formula	theory	remark	result
two-layer MoI2 slab	ML-r2SCAN+rVV10	this method failed a lab check	work of separation 0.221 J/m²
Cu2Sb/ZnO(10-10) Schottky contact	ML-r2SCAN with HSE06 band edges	this method failed a lab check	electron barrier 0.08 eV
MoSi2(110)/PtSe2 monolayer junction	ML-r2SCAN+rVV10	-	unrelaxed work of separation 1.13 J/m²
cubic CrN(100)/cubic Si(110) junction, fit 2	ML-r2SCAN+rVV10 with HSE06 band edges	-	valence offset (film less substrate) -0.55 eV